Output of a DFT surrogate for known or invented materials:

Within ML-r²SCAN, rhombohedral Ba3ZrMn2Si6Ni8 (R3m) is found to have a d ln μ/d ln V of the magnetic moment μ of 0.52.
monoclinic Ni2As (Pm) was studied in ML-r²SCAN, where its d ln μ/d ln V of the magnetic moment μ equals 4.90.
hexagonal Sn2In3CoHf3 (P-62m) was studied in ML-r²SCAN, where its d ln μ/d ln V of the magnetic moment μ equals 2.34.
cubic Co6Ta2C (Fm-3m) was studied in ML-r²SCAN, where its d ln μ/d ln V of the magnetic moment μ equals 3.83.